Machine-learning estimates, not calculations

wurtzite AlN, substitutional La on the Al site adjacent to the C_N substitutional defect by estimated HSE06 (remark: shallow levels aren't counted) -> transition level above valence band (+5/+4) 0.12 eV
3C-SiC, Si-site Cu with an adjacent Si vacancy carrying total charge 0 by ML-estimated r2SCAN -> long-range migration barrier 3.91 eV
monoclinic HfO2, single Mo atom replacing Hf immediately neighbouring the Li_i defect by ML-HSE06 -> binding energy (positive if they attract) (Fermi level at the conduction band's bottom) 0.73 eV
anatase TiO2 in I41/amd, Fe on Ti's site next to Nb on Ti's site by ML-predicted HSE06 -> binding energy with pair and constituents neutral 2.36 eV
A-type La2O3, complex of a Nb atom occupying a La site and an O_i interstitial by estimated HSE06 -> binding energy (positive if they attract) (Nb_La(+2) + O_i(-2) → Nb_La–O_i(0)) 1.28 eV
wurtzite ZnO, interstitial F atom directly beside substitutional C on the O site by ML-predicted HSE06 (remark: shallow levels aren't counted) -> E(+2/+1) − E_VBM 1.13 eV
beta-Ga2O3 in C2/m, As on Ga's site next to interstitial Li by ML-predicted HSE06 -> binding energy of the +1 complex 0.19 eV
monoclinic ZrO2, F atom at an interstitial site beside a Zr vacancy by ML-HSE06 -> binding energy (positive if they attract) (v_Zr(-2) + F_i(-1) → v_Zr–F_i(-3)) 1.5 eV
h-BN in P63/mmc, Mg atom occupying a B site paired with Zr substituting for B by estimated HSE06 (remark: shallow levels aren't counted) -> +1/0 thermodynamic level (from VBM) 1.4 eV
zinc-blende BAs, nearest-neighbor pair of the As vacancy and Ga on the B site by surrogate HSE06 -> charge-conserving binding energy for Ga_B(0) + v_As(0) → Ga_B–v_As(0) 1.65 eV
rutile GeO2, Ga on Ge's site next to Ga on O's site by ML-HSE06 (remark: shallow levels aren't counted) -> E(+4/+2) − E_VBM 1.38 eV
zinc-blende GaAs in F-43m, nearest-neighbor pair of silicon on the arsenic site and scandium at a gallium site by estimated HSE06 -> equilibrium binding energy at the valence band's top 0.04 eV
crystalline InGaZnO4, with Ga and Zn ordered in rows, nearest-neighbour pair of a single N interstitial and the P_Zn substitutional defect by ML-predicted HSE06 -> stabilization energy of the pair in P_Zn(+3) + N_i(+1) → P_Zn–N_i(+4) -0.59 eV
HfSiO4, +2 state of mobile interstitial Au, zircon-type by ML-predicted r2SCAN -> activation energy for migration 0.54 eV
bulk 2H-WSe2, Au interstitial in the -1 charge state by ML-estimated r2SCAN -> hopping barrier for long-range diffusion 1.14 eV
c-Si, defect pair of an interstitial vanadium atom and interstitial Si by ML-HSE06 hybrid DFT -> association energy (positive means attraction) for Si_{i}′ + vanadium_{i}^× ⇌ (Si_{i}-vanadium_{i})′ 2.45 eV